These calculated values have been blurred a little, so none is exact.

The table lists the approximate HSE metastable transition level below conduction band (+1/0) for the O vacancy in sinoite (Si2N2O) as 5.63 eV.
The segregation energy from the bulk for substitutional As on Si site 2 (2 Ge and 2 Si neighbors) in layer 3 of the a-Ti0.50(Si,Ge)0.50/Si0.5Ge0.5 interface (sample 12), according to approximate r2SCAN (VASP, relaxed, k points: 4), is -0.61 eV.
If approximate r²SCAN is used for Cl on C's site next to P on Si's site in 4H-SiC (P63mc), the resulting transition level above valence band (0/-1) is about 2.9 eV.
If approximate HSE06+SOC is used for In0.0625Ga0.9375Sb/AlSb on GaSb(001), the resulting electron barrier from the first layer into the second is about 0.28 eV.
In the approximate HSE description of the Ca-C pair (Ca_Al–C_O) in corundum (Al2O3) (remark: the host may rearrange around C_O–Ca_Al(+2)), the transition level above valence band (+2/+1) is about 1.99 eV.
As for the S-doped Cu Σ27(115) grain boundary (open substitutional site, 2× cell), the segregation energy per defect with approximate HSE06 (Ansatz, on a learned potential's structure, coarse mesh) comes out at -0.14 eV.
Using approximate r²SCAN, we find that the lowest energy found relative to the nearest pair (charge -2, 3.23 Å apart) for C on N's site next to Mg on Ga's site in wurtzite GaN (P63mc) is -0.78 eV.
If approximate HSE is used for the La-Al pair (La_Zr–Al_Si) in zircon (ZrSiO4) (remark: Al_Si–La_Zr(+2) can rearrange into a lower defect; the host may rearrange around Al_Si–La_Zr(+2)), the resulting binding energy (positive if they attract) (Al_Si(+1) + La_Zr(+1) → Al_Si–La_Zr(+2)) is 0.6 eV.
Our approximate HSE estimate of the binding energy (positive if they attract) (between neutral defects) for the F-Bi pair (F_i–Bi_Ge) in Ge is about 1.40 eV.
Question: For a GaP0.8125As0.1875/ZnSe0.625S0.375 heterostructure, strained to ZnS0.9375Te0.0625 (110) (remark: this method failed a lab check: barrier for electrons), what is the electron barrier from the first layer into the second in approximate HSE06+SOC? Answer: 0.02 eV.
The short answer is that the approximate HSE binding energy (positive if they attract) (v_S(0) + v_S(0) → v_S–v_S(0)) for a sulfur divacancy (V_S–V_S) in 2H-MoS2 (P63/mmc) is 0.14 eV.
If approximate HSE is used for diffusion of the F_O-V_O complex in tetragonal HfSiO4 (I41/amd, zircon-type, q = +1), the resulting top of the highest hop in which the guest moves is 3.42 eV.
The approximate r²SCAN prediction for the vacancy formation energy of diffusion of the Zn_Ru-V_Ru complex in Ru is about 2.68 eV.
Q: What is the approximate r2SCAN (VASP, relaxed) segregation energy from the bulk for As for Ge in the film (site 11, with 5 Ti, 2 Ge and 1 Si as neighbours) at a contact of amorphous Ti0.50(Si,Ge)0.50 on Si0.5Ge0.5, sample 11? A: -1.52 eV.
[approximate HSE] The binding energy (positive if they attract) (Fermi level at the valence band's top) for the Mn-Ga pair (Mn_i–Ga_Si) in Si is about 1.48 eV.
Note that the approximate HSE06+SOC electron barrier from the first layer into the second for Al0.0625Ga0.9375N/In0.125Al0.875N on GaN(0001) is about 0.52 eV.
The approximate HSE prediction for the transition level below conduction band (+1/0) of the Hf-Hf pair (Hf_Al–Hf_Al) in α-Al2O3 is 1.4 eV.
The approximate PBE0 data give the transition level above valence band (0/-1) for Ge on Si's site next to interstitial F in α-quartz SiO2 (P3221) (remark: Ge_Si–F_i can rearrange into a lower defect) as 2.32 eV.
